# Predictions of a model fitted to DFT for materials that may not exist (not calculations)

ML-r²SCAN+U predicts that the (10-1) surface of Ca2YMoO6 (C2/m) (from the bulk band edges) has an ionization potential of 4.3 eV.

ML-hybrid DFT (HSE06) gives the (001) surface of MgGeSb2 (I-42d) (from the bulk band edges) an ionization potential of 5.0 eV.